Estimates for ideal, clean interfaces

Within ML-predicted r²SCAN+rVV10, V₂GaC(0001) deposited on MoN(101̄1) is found to have a work of separation of 4.86 J/m^2.
Within ML-predicted r²SCAN+rVV10, VB(010) deposited on CaAg(010) is found to have a work of separation of 2.16 J/m^2.